At the ML-HSEsol level, Zn₄Ga₂As₃I₅ (space group P1, no. 1) shows an estimated VBM–CBM gap of 2.10 eV. At the ML-HSE level, gallium oxide hydroxide (GaO(OH)) (space group Pnma, no. 62) shows an estimated VBM–CBM gap of 5.49 eV. According to ML-HSE, LiYMgWN₄ (space group Pc, no. 7) has an estimated VBM–CBM gap of 3.94 eV. At the ML-HSE level, AgAlTi₂O₆ (space group P31m, no. 157) shows an estimated VBM–CBM gap of 3.51 eV. According to an ML model of an optimally tuned hybrid with spin-orbit coupling, magnesium metasilicate (MgSiO₃) (space group P2/m, no. 10) has an estimated VBM–CBM gap of 8.64 eV. According to ML-HSE, Ba₇V₁₀Cl₄₄O₃F (space group Pca2₁, no. 29) has an estimated VBM–CBM gap of 1.85 eV. At the ML-HSE level, TlMgVF₆ (space group P2₁, no. 4) shows an estimated VBM–CBM gap of 3.54 eV. At the ML-GW (G0W0@r2SCAN) level, KNaHfO₃ (space group C2/c, no. 15) shows an estimated VBM–CBM gap of 6.41 eV. At the ML-HSE level, LiLaCe₂N₄ (space group Cmcm, no. 63) shows an estimated VBM–CBM gap of 1.92 eV. At the ML-HSE level, AgCsGeSe₃ (space group P1, no. 1) shows an estimated VBM–CBM gap of 2.19 eV. At the ML-DD-RSH-CAM with spin-orbit coupling level, Ba2V2O7 (space group P-1) shows an estimated VBM–CBM gap of 7.01 eV. At the ML-HSE level, K₈Ag₆TePbS₈ (space group R3̄, no. 148) shows an estimated VBM–CBM gap of 1.17 eV. According to ML-DD-r2SCANH with spin-orbit coupling, TiGeSb₂O₇ (space group R32, no. 155) has an estimated VBM–CBM gap of 4.27 eV. According to ML-HSE, AcRu₂O₈Br (space group C2/m, no. 12) has an estimated VBM–CBM gap of 1.61 eV. At the ML-HSE level, Si2CO2 (space group P21) shows an estimated VBM–CBM gap of 5.01 eV. At the ML-HSE level, SrPt₃O₄ (space group R3̄m, no. 166) shows an estimated VBM–CBM gap of 0.34 eV. According to ML-HSE, trisodium antimonate (Na₃SbO₄) (space group P2/c, no. 13) has an estimated VBM–CBM gap of 4.18 eV. According to ML-HSE, Sn₂SbTe (space group I4₁/amd, no. 141) has an estimated VBM–CBM gap of 0.00 eV. At the ML-HSE level, Sn₃MoO₆ (space group R3̄, no. 148) shows an estimated VBM–CBM gap of 1.14 eV. According to ML-HSE, CuGe₃Se₂S₂ (space group Cm, no. 8) has an estimated VBM–CBM gap of 0.00 eV. At the ML-HSE level, RbKAg₂Te₂ (space group P3̄m1, no. 164) shows an estimated VBM–CBM gap of 1.32 eV. According to ML-HSE, CdGa₂O₂ (space group P3̄m1, no. 164) has an estimated VBM–CBM gap of 0.00 eV. At the ML-HSE06+D3 level, V₇Se₃₀ (space group P1, no. 1) shows an estimated VBM–CBM gap of 1.38 eV. At the ML-HSE level, Ba₃Li₂Ga₂P₇ (space group C2/c, no. 15) shows an estimated VBM–CBM gap of 0.85 eV. According to ML-HSE06+D3, Mg₅TeSe₃S (space group R3m, no. 160) has an estimated VBM–CBM gap of 1.42 eV. At the ML-HSE level, Zr₂V₃CuAg₇Ru (space group P1, no. 1) shows an estimated VBM–CBM gap of 0.00 eV. At the ML-HSE level, silver(I) molybdate (Ag₂MoO₄) (space group Pmc2₁, no. 26) shows an estimated VBM–CBM gap of 3.02 eV. At the ML-HSE level, C₂₄H₂₀N₂O₁₂ (space group P1̄, no. 2) shows an estimated VBM–CBM gap of 3.31 eV. At the ML-evGW0 level, As₂MgTe₄ (space group I4̄3m, no. 217) shows an estimated VBM–CBM gap of 1.24 eV. At the ML-HSE level, Sr₂CaPb₃N₃ (space group P6̄m2, no. 187) shows an estimated VBM–CBM gap of 0.00 eV. At the ML-GW (G0W0@HSE06) level, NaAg₂I₃ (space group Cmcm, no. 63) shows an estimated VBM–CBM gap of 4.23 eV. According to an ML model of an optimally tuned hybrid with spin-orbit coupling, KSbO₂ (space group C2/c, no. 15) has an estimated VBM–CBM gap of 4.03 eV.